Machine-learning estimates, not calculations

With ML-estimated r2SCAN+rVV10, we obtain for C2/c BiO2(100)/Fd-3m Mg2GeO4(111) a work of separation (WoS) of 2.07 J m-2. Calculations on Pt(111) on top of Co-ended CoSi(111) with ML-estimated r2SCAN+rVV10 (remark: this method has passed no lab check, and failed one on pairs that react) yield an interfacial cleavage energy of 3.84 J m-2. With ML-estimated r2SCAN+rVV10, we obtain for P-3m1 CaMg2Bi2(0001) on Pnma GdGaO3(110) a work of separation (WoS) of 1.28 J m-2. Calculations on Im-3m W(110)/Fd-3m ZnRh2O4(111) with ML-estimated r2SCAN+rVV10 (remark: this method failed a lab check: work of separation) yield a work of separation (WoS) of 3.06 J m-2.